Within ML-r2SCAN+rVV10, without spin-orbit coupling, averaged at 300 K, over all directions, NaF (space group Fm-3m) is found to have an average hole effective mass of 5 m0. Na3Sr2SnSe6S (space group Pm, monoclinic) was studied in ML-r2SCAN+rVV10, where its effective mass of holes equals 1.7 m0. Ba4HfZr2O10 (space group Pba2, orthorhombic) was studied in ML-DFT (r2SCAN), where its effective mass of holes equals 4 m0. NiTiGe2O7 (space group P1) was studied in ML-r2SCAN+U, where its effective mass of holes equals 7 m0. LiSr2IO6 (space group P1, triclinic) was studied in ML-DFT (r2SCAN), where its effective mass of holes equals 5 m0. Li14Ho3Nb2CoO18 (space group P21/m) was studied in ML-r2SCAN+rVV10, where its effective mass of holes equals 10 m0. Ag2SrTe2 (space group P-3m1, trigonal) was studied in ML-HSE06 with spin-orbit coupling where it matters, averaged at 300 K, over all directions, where its avg. mh* at the HSE06 level equals 0.5 m0. Within ML-DFT (r2SCAN), NaAgMoO4 (space group Pnma) is found to have an effective mass of holes of 3 m0. Co7V2O12 (space group C2) was studied in ML-r2SCAN+U, where its effective mass of holes equals 6 m0. Rb2Sb4S7 (space group P4/mmm, tetragonal) was studied in ML-r2SCAN+rVV10, where its effective mass of holes equals 0.8 m0. C12H17BrFNO (space group P21) was studied in ML-r2SCAN+rVV10, where its effective mass of holes equals 11 m0. La2CoO4 (space group I4/mmm) was studied in ML-r2SCAN+U, where its effective mass of holes equals 1.5 m0.